ML-r2SCAN+rVV10 predicts that Rb2Y2Te3S in P3m1 has a m_h of 0.61 mₑ.
ML-r2SCAN+rVV10 predicts that CsWBrCl6 in No. 14 has a m_h of 5.6 mₑ.
ML-r2SCAN predicts that Li3MoO4 in No. 13 has a m_h of 7.2 mₑ.
ML-r2SCAN+rVV10 gives Rb2NiSe5S2 in No. 38 a m_h of 2.24 mₑ.
ML-r2SCAN predicts that K3Hf(O2)2F3 in No. 63 has a m_h of 6.4 mₑ.
ML-r2SCAN+rVV10 predicts that ordered Mg0.5Hg0.5Te in No. 31 has a m_h of 0.62 mₑ.
ML-r2SCAN+rVV10 predicts that SrCaSe2 in R3m has a m_h of 0.77 mₑ.
ML-r2SCAN+rVV10 predicts that Rb2Ho2Mg3NpSe10 in No. 62 has a m_h of 1.98 mₑ.